Surrogate-model predictions

crystal; space group; case; functional; result
cubic Y₂O₃; -; complex of a molybdenum-for-yttrium substitution and a phosphorus-for-yttrium substitution; ML-estimated HSE06; binding energy Eb (> 0 is attractive) for (Mo_Y-P_Y)⁻⁴ from Mo_Y⁻² + P_Y⁻² 0.88 eV
GaSb; -; complex of a magnesium-for-gallium substitution and the carbon interstitial; ML-predicted HSE06; binding energy Eb (> 0 is attractive) for neutral pair from neutral constituents 0.4 eV
tetragonal rutile SnO₂; -; complex of an aluminum-for-tin substitution and a zirconium-for-tin substitution; ML-estimated HSE06; binding energy Eb (> 0 is attractive) for Fermi energy at the valence band edge 0.15 eV
monoclinic ZrO₂; -; complex of a strontium-for-zirconium substitution and the lithium interstitial; estimated HSE06; binding energy Eb (> 0 is attractive) for (Sr_Zr-Liᵢ)⁺¹ from Sr_Zr⁰ + Liᵢ⁺¹ 0.34 eV
InGaZnO₄; P2/m; complex of a tin-for-zinc substitution and the fluorine interstitial, an ordered alloy; ML-predicted HSE06; binding energy Eb (> 0 is attractive) for Fermi energy at mid-gap 1 eV
β-SiC; -; complex of a nitrogen-for-carbon substitution and a scandium-for-silicon substitution; estimated HSE06; binding energy Eb (> 0 is attractive) for (N_C-Sc_Si)⁺¹ from N_C⁺¹ + Sc_Si⁰ 1.01 eV
rutile TiO2; P42/mnm; Mg on Ti's site next to Zr on Ti's site; ML-estimated HSE06; binding energy Eb (> 0 is attractive) for (Mg_Ti-Zr_Ti)⁻² from Mg_Ti⁻² + Zr_Ti⁰ -0.07 eV
Cu2O; Pn-3m; P on O's site next to Ta on Cu's site; ML-predicted HSE06; binding energy Eb (> 0 is attractive) for neutral pair from neutral constituents 2.01 eV